# Neural-network predictions for known or invented materials (not calculations)

Within ML-r2SCAN meta-GGA, HfMg6Ti2O12 (C2/m, #12) (at 300 K) is found to have a median free path of the heat carriers of 74 nm.

RuGe2 (P21/c, #14) (at 300 K) was studied in ML-r2SCAN meta-GGA, where its median free path of the heat carriers equals 35 nm.